ML estimates (not first-principles results):

With ML-r2SCAN+U and HSE06, we obtain for Sr7TiMn2TeO16 in P-31c a static dielectric constant κ of 18.3.
Calculations on Cu2VPO7 in Cm with ML-r2SCAN and HSE06 yield a static dielectric constant κ of 10.6.
Calculations on the (100) surface of Mn3RhP2 in Pmc21 with ML-DFT-r2SCAN yield an E_surf of 1.39 J m⁻².
Calculations on the (0001) facet of LaAl3C3 in P63/mmc (from the bulk band edges) with ML-DFT-HSE06 yield an E_vac − E_VBM of 1.72 eV.